Estimates for ideal, clean interfaces

[ML-predicted r2SCAN+rVV10] P4/mmm Ba2Nb5O9(001)/I4/mcm Hf2Si(101) interface: work of separation = 2.21 J/m²
[ML-predicted r2SCAN+rVV10] P63/mmc NiSb(10-10) on R-3m NaYS2(0001) (remark: this method failed a lab check: work of separation): work of separation = 0.38 J/m²
[ML-predicted r2SCAN+rVV10] Fdd2 Y3Ge5(011) on R-3m Ba3As2O8(01-15) (remark: this method failed a lab check: work of separation): work of separation = 1.05 J/m²
[ML-predicted r2SCAN+rVV10] P21/m TaSe3(001)/Fd-3m NdMg2(110) interface: work of separation = 1.93 J/m²
[ML-predicted r2SCAN+rVV10] Pbcn W2C(010)/Pm-3m TbZn(110) interface: work of separation = 3.87 J/m²
[ML-predicted r2SCAN+rVV10] Cmcm LaRh(111)/P63/mmc Mg(0001) interface: work of separation = 1.62 J/m²
[ML-predicted r2SCAN+rVV10] Fm-3m TiC(100)/Pnnm RuSb2(101) interface (remark: this method failed a lab check: work of separation): work of separation = 1.76 J/m²
[ML-predicted r2SCAN+rVV10] Pm-3m YAg(110)/Fm-3m Ac(111) interface: work of separation = 1.75 J/m²
[ML-predicted r2SCAN+rVV10] Cmcm HfTe5(010)/Fm-3m VH2(111) interface: work of separation = 0.42 J/m²
[ML-predicted r2SCAN+rVV10] Fm-3m Al(111)/R-3m RbTbSe2(10-14) interface (remark: this method failed a lab check: work of separation): work of separation = 0.53 J/m²
[ML-predicted r2SCAN+rVV10] Pnma ZrPtGe(101) on P-421c Pd4Se(100): work of separation = 3.85 J/m²
[ML-predicted r2SCAN+rVV10] P63/mcm Ti5Si3(10-10)/Pm-3m Po(100) interface: work of separation = 2.49 J/m²
[ML-predicted r2SCAN+rVV10] I4/mmm WSi2(101)/P63/mmc WSe2(0001) interface (remark: this method failed a lab check: work of separation): work of separation = 0.33 J/m²
[ML-predicted r2SCAN+rVV10] P4132 Nb3Al2C(100) on Fm-3m BaS(100) (remark: this method failed a lab check: work of separation): work of separation = 1.06 J/m²
[ML-predicted r2SCAN+rVV10] P4/nmm SrHCl(001)/I-42d MgSiAs2(110) interface: work of separation = 0.34 J/m²
[ML-predicted r2SCAN+rVV10] P-3m1 BaMg2P2(0001) on P42/mnm NiF2(110): work of separation = 0.8 J/m²
[ML-predicted r2SCAN+rVV10] I41md NbP(001)/P21/m MoTe2(001) interface: work of separation = 1.98 J/m²
[ML-predicted r2SCAN+rVV10] P21/c As2S3(010)/Pnma SrHfO3(001) interface: work of separation = 0.59 J/m²
[ML-predicted r2SCAN+rVV10] Fm-3m ZrN(100) on Pm-3n V3Sb(100): work of separation = 2.94 J/m²
[ML-predicted r2SCAN+rVV10] Pm-3m TiIr3(111)/Pm-3m HoTl(110) interface: work of separation = 3.47 J/m²
[ML-predicted r2SCAN+rVV10] R-3c AlF3(10-14) on Pnma Sr3SiO(001): work of separation = 0.86 J/m²
[ML-predicted r2SCAN+rVV10] Cd(0001) on SnO2(110) (rutile structure) (remark: this method failed a lab check: a work of adhesion's change between two substrates): work of separation = 1.1 J/m²
[ML-predicted r2SCAN+rVV10] Fd-3m HfMo2(100) on Fm-3m MgSe(100) (remark: this method failed a lab check: work of separation): work of separation = 2.01 J/m²
[ML-predicted r2SCAN+rVV10] P-3m1 NiTe2(0001)/P63/mmc PdTe(10-10) interface: work of separation = 0.48 J/m²